Estimates, from a fitted model

- LiAuC2N2: ML-estimated refraction index ~ 1.81

K2CuBr4H4O2 is characterized by an ML-estimated refractive index n of 1.72.